Estimates, from a fitted model

compound | ML-estimated work function [eV]
CuSb(AsSe3)2, 5.31
Ba2Ca0.75Sr0.25WO6, 3.58
Sc2In2Se3, 4.04
VZn2, 4.40
Hf0.92Zr0.08Se2, 5.39
Pb3O2, 4.21
Hg2S3, 5.33
RbAg2SbS3, 4.71
CuC, 4.66
Dy2P7Co12, 4.23
NdP6, 3.95
LaMn6 (Pm-3m, #221), 3.43
H6PdNOF3, 5.48
KZr2TiF11, 4.43
NaGa, 2.61
Y1.16Ba1.84Mn2O7, 4.06